Compound & Space group & Case & Theory & Remark & Result \\
\hline
Mg8HgCd3S12(12-1) slab & No. 1 & - & ML-r2SCAN & - & filled surface states above valence top 0.196 eV \\
La3Al2CrO9 & No. 164 & O interstitial, growth conditions giving the lowest defect formation energy & ML-r2SCAN with HSE06 band edges & further charges may be stable & formation energy with Fermi level at valence band top (charge +1) 2.96 eV \\